# Predictions of a model fitted to DFT for possibly hypothetical materials

With ML-r2SCAN+rVV10 with HSE06 band edges, we obtain for the Rh(100)–1L WSSe (S side down) interface (remark: this method failed a lab check) an electron barrier height of 0.80 eV.
Calculations on the Mg(0001)–1L arsenene interface with ML-r2SCAN+rVV10 with HSE06 band edges (remark: this method failed a lab check) yield an electron barrier height of 0.56 eV.
With ML-r2SCAN+rVV10 with HSE06 band edges, we obtain for the Rh(110)–1L SnSe₂ interface (remark: this method failed a lab check) an electron barrier height of 0.26 eV.
Calculations on monolayer MoSi2N4 on Sn(100) with ML-r2SCAN+rVV10 with HSE06 band edges (remark: this method failed a lab check) yield an electron barrier height of 0.44 eV.
With ML-r2SCAN+rVV10 with HSE06 band edges, we obtain for the IrTe₂–1L PdS₂ interface (remark: this method failed a lab check) an electron barrier height of 0.95 eV.
Calculations on the CoSi₂(111)–1L Sb₂Te₃ interface with ML-r2SCAN+rVV10 with HSE06 band edges (remark: this method failed a lab check) yield an electron barrier height of -0.03 eV.
Calculations on the PdBi₂–1L Sb₂Te₃ interface with ML-r2SCAN+rVV10 with HSE06 band edges (remark: this method failed a lab check) yield an electron barrier height of -0.26 eV.
Calculations on the HfSiS–1L MoSSe (Se side down) interface with ML-r2SCAN+rVV10 with HSE06 band edges (remark: this method failed a lab check) yield an electron barrier height of 1.17 eV.